Machine-learning estimates, not calculations

## Si2N2O [Cmc21], interstitial Te atom carrying total charge +2, orthorhombic
ML-HSE06 results
migration barrier: 0.98 eV

## α-Al2O3, Be on Al's site next to Cl on O's site
ML-HSE06 results
remark: shallow levels aren't counted
ε(+1/0) − E_V: 0.83 eV

## monoclinic ZrO2 [P21/c], single O vacancy and the Cu interstitial side by side
estimated HSE06 results
pair binding energy at total charge +4: -0.46 eV

## BeO [P63mc], -1 state of interstitial Au, wurtzite
ML-predicted r2SCAN results
migration energy: 1.03 eV

## wurtzite ZnO, 0 state of the Ni interstitial
ML-predicted HSE06 results
migration barrier: 0.73 eV

## α-quartz SiO2, Mg on Si's site next to interstitial N
ML-estimated HSE06 results
binding energy of the pair in charge state +2: 2.7 eV

## β-Ga2O3, complex of a Ba atom occupying a Ga site and Li substituting for Ga
ML-estimated HSE06 results
remark: shallow levels aren't counted
0/-1 charge-state transition energy above the VBM: 1.74 eV

## monoclinic HfO2, nearest-neighbour configuration of one Mn atom in an interstitial position and the Ta_Hf substitutional defect
ML-estimated HSE06 results
pair binding energy (Ta_Hf(+1) + Mn_i(-1) → Ta_Hf–Mn_i(0)): 0.68 eV

## WSe2 [P63/mmc], interstitial zirconium diffusion, bulk 2H, charge 0
ML-r2SCAN results
energy barrier for diffusion (excluding formation): 1.63 eV

## zinc-blende InP, nearest-neighbour pair of Se occupying one P site and interstitial Be
ML-estimated HSE06 results
pair binding energy (Se_P(+1) + Be_i(0) → Se_P–Be_i(+1)): 0.19 eV

## YF3, Hf in interstitial configuration, q = +4, orthorhombic
surrogate HSE06 results
diffusion barrier: 2.29 eV

## 2H-MoS2, Cu_Mo substitutional defect and the Sn_Mo substitutional defect on neighbouring sites
surrogate HSE06 results
binding energy evaluated at mid-gap: 0.15 eV

## rutile SnO2, Zn_Sn substitutional defect and one Cr atom in an interstitial position on neighbouring sites
surrogate HSE06 results
equilibrium binding energy at the valence band's top: 1.43 eV

## zinc-blende GaAs [F-43m], Li at a Ga site next to S on the As site
ML-predicted HSE06 results
stabilization energy of the pair in Li_Ga(-2) + S_As(+1) → Li_Ga–S_As(-1): 1.18 eV

## GaP [F-43m], migration of interstitial Nb, zinc-blende, charge +2
ML-predicted r2SCAN results
migration energy: 1.83 eV

## rutile GeO2, F_O substitution beside Cl replacing an O atom
ML-HSE06 results
stabilization energy of the pair in Cl_O(+1) + F_O(+1) → Cl_O–F_O(+2): -0.14 eV

## β-Si3N4, +4 state of O(N) diffusing via V(N)
ML-r2SCAN results
diffusion barrier: 3.36 eV

## rock-salt MgO, complex of Be in place of one Mg atom and a Zn_Mg substitution
surrogate HSE06 results
remark: shallow levels aren't counted
transition level for -1/-2 relative to the VBM: 6.32 eV

## wurtzite GaN, 1NN complex of the Ba_Ga substitutional defect with the Al-on-Ga substitution
ML-predicted HSE06 results
fixed-charge binding energy for Al_Ga(0) + Ba_Ga(0) → Al_Ga–Ba_Ga(0): 0.21 eV

## cuprite Cu2O, I_O-Be_i complex
ML-predicted HSE06 results
remark: shallow levels aren't counted
transition level below conduction band (+1/0): 0.57 eV

## anatase TiO2 [I41/amd], Sr_Ti substitution beside a Ga atom occupying a Ti site
estimated HSE06 results
pair binding energy (Ga_Ti(-1) + Sr_Ti(+2) → Ga_Ti–Sr_Ti(+1)): 0.74 eV

## rhombohedral perovskite LaAlO3, Si at an O site next to Ti in place of one Al atom
ML-predicted HSE06 results
stabilization energy of the pair in Si_O(+4) + Ti_Al(+1) → Si_O–Ti_Al(+5): -0.28 eV

## diamond-cubic Ge [Fd-3m], Cl atom occupying a Ge site next to an O interstitial
ML-HSE06 results
complex binding energy for total charge +2: 0.61 eV

## fcc Ir, B(i)
ML-predicted r2SCAN results
migration barrier: 1.5 eV